Estimates, from a fitted model

Columns: ML-estimated cell parameter a [Å]; ML-estimated enthalpy of formation [eV/atom]; ML-estimated melting point [K]
Bi₃AlP₀.₉₀₅O₀.₀₉₉Cl₀.₀₀₁ (Pm3̄m) = 6.4, -0.09, 630
Ba₀.₈₁Sr₀.₁₉SnO₃ (Pm3̄m) = 4.27, -2.58, 2000
La₀.₁₄Co₃.₈₄Pd₀.₁₆Sb₁₁.₆₈ (Im3̄) = 9.7, -0.18, 1100
B₀.₀₈Sc₃.₉₂GeSe₃ (I4/mmm) = 6.8, -1.63, 2200
KHoO₂ (R3̄m) = 3.45, -3.10, 2200
EuAl₃(YO₃)₄ (R32) = 9.4, -3.75, 2200
SmSb₀.₃Te₁.₇ (P4/nmm) = 5.29, -1.36, 1600
V₂SnC₀.₆₅N₀.₃₅ (P6₃/mmc) = 3.23, -0.49, 1800